Output of a DFT surrogate for known or invented materials.

Calculations on GaBiMgO$_{4}$ (R32) with ML-r²SCAN yield an effective mass of electrons of 0.85 m0.

With ML-r²SCAN, we obtain for VIr3 on Si(001), with segregated O an energy per unit interface area of -0.78 J m-2.

Calculations on the InP(001)/Nb$_{4}$N$_{5}$ interface with ML-r2SCAN with HSE06 band edges (remark: this method failed a lab check) yield an electron barrier height of 0.41 eV.

With an ML model of the study of adsorption in HSE06 (starting from r2SCAN's structures), we obtain for the (061) face of Zr$_{6}$FeN$_{4}$ (Cmcm) an E$_{ad}$ of Cl using HSE06 of -2.99 eV.

With ML-r²SCAN, we obtain for YAg on AlN(0001) an energy per unit interface area of 1.18 J m-2.

Calculations on the (112) surface of Sc4Zr5 (I4/mmm) with ML-r²SCAN yield a surface energy per unit area of 1.52 J m-2.

With ML-r²SCAN, we obtain for the (10-1) surface of Ca4HfGeO8 (P21/m) an ionisation energy of 4.89 eV.

With ML-r2SCAN+U, we obtain for CrSO$_{4}$F (C2/c) a bulk modulus B$_{0}$ of 73 GPa.

With ML-HSE06+SOC, we obtain for the junction between AlGaAs (81.25% Al) and AlAsP (25% P) grown on GaP(001) (remark: this method failed a lab check) a VBO (Al$_{0.8125}$Ga$_{0.1875}$As − AlAs$_{0.75}$P$_{0.25}$) of 0.27 eV.

Calculations on Pd(111) on MgF2(100) (rutile structure) with ML-r2SCAN+rVV10 (remark: this method failed a lab check) yield an interfacial cleavage energy of 0.40 J m-2.

With ML-r²SCAN, we obtain for the (010) face of TaMg$_{2}$O$_{4}$ (Cc) (from the bulk band edges) an ionisation energy of 3.30 eV.

With ML-r²SCAN, we obtain for the (112) face of Cu$_{5}$SrP$_{3}$ (Cmcm) an electron work function of 4.28 eV.

With ML-r2SCAN+rVV10, we obtain for the Tl(0001)/1L ZrNCl junction a work per unit area to rigidly separate the interface of 0.37 J m-2.

Calculations on the AlGaAs$_{2}$(001)/TaB$_{2}$ interface with ML-r²SCAN yield an energy per unit interface area of 1.32 J m-2.

With ML-r2SCAN+rVV10, we obtain for monolayer BiOI on Tl(0001) a work per unit area to rigidly separate the interface of 0.36 J m-2.

With ML-r²SCAN, we obtain for SrCo2GeN (Cmcm) a shear modulus of 66 GPa.